Approximate values from a learned model for known or invented materials (not simulated directly):

We ran ML-DFT-HSE06 on non-crystalline La-Si-Y-O-N (cation ratio La:Si:Y = 61:33:6, N/(N+O) = 0.29) (remark: a learned potential made the glass) and found that its estimated gap with tail states is 3.88 eV.
When CrTeO4 [Pbam] is calculated with ML-DFT-HSE06, the estimated band gap is 2.14 eV.